Machine-learning estimates for real and hypothetical materials.

When tetragonal BaSrTi₂O₆(100) [perovskite (110)] on top of tetragonal ZnGeP₂(110) is calculated with ML-r2SCAN+rVV10, the shortest distance across is 1.87 Å.

We ran ML-r2SCAN+rVV10 on hexagonal MnSb(101̄0) on top of monoclinic Bi₂In₄S₉(001) and found that its shortest distance across is 2.42 Å.